Estimates from a network trained on simulations for materials that may not exist (not calculations):

Compound & Symmetry & System & Functional & Remark & Result \\
\hline
Pbam PbZrO3(100) on I-42d AgAlTe2(101) & - & - & ML-r2SCAN+rVV10 with HSE06 band edges & - & valence offset (film less substrate) -0.80 eV \\
BaInF6 & P63/mmc & - & ML-hybrid DFT (HSE06) & - & predicted band gap 0.00 eV \\
tetragonal Ca4Mg7Zn3Ni & P-4m2, #115 & - & ML-DFT (r2SCAN) & - & plasma energy in r2SCAN 4.48 eV \\
hexagonal LiPuBi & P63/mmc, #194 & - & ML-DFT (r2SCAN) & - & resistivity at 300 K 84 μΩ cm \\
In0.5625Al0.1875Ga0.25As/AlP0.0625Sb0.9375 heterojunction grown on GaSb(001) & - & - & ML-HSE06 + SOC & this method failed a lab check & hole barrier from the first layer into the second -0.10 eV \\
BaSnSi3O9 & P-6c2 & K on Ba's site & ML-DD-RSH-CAM & further charges may be stable & transition level above valence band (0/-1) 2.28 eV \\
tetragonal Al2In2Ga4Te2As2S13 & P-4m2, #115 & - & ML-DFT (r2SCAN) & - & bulk modulus 35.8 GPa \\
TiAl3 on a Si(001) substrate, with Sr segregation & - & - & ML-DFT (r2SCAN) & - & interface energy 0.97 J/m² \\
monoclinic CuCrHfS4 & P2/m, #10 & - & ML-DFT (r2SCAN) & - & bulk modulus 73 GPa \\
Zn0.1875Cd0.8125S/Zn0.4375Cd0.5625S heterojunction grown on In0.045Ga0.955As(001) & - & - & ML-HSE06 + SOC & this method failed a lab check & hole barrier from the first layer into the second 0.03 eV \\
triclinic La4ScBi7Rh2 & P1, #1 & - & ML-DFT (r2SCAN) & - & predicted band gap 0.00 eV \\
Nb3Ge on an In2AsP(110) substrate & - & - & ML-r2SCAN with HSE06 band edges & this method failed a lab check & electron barrier -0.04 eV \\